Calculated results with some random noise added

| Crystal | Case | Theory | Binding energy for E_F pinned at the conduction band's bottom [eV] |
|---|---|---|---|
| Si-I | C occupying one Si site with the Li interstitial as its nearest neighbour | approximate HSE06 | -0.55 |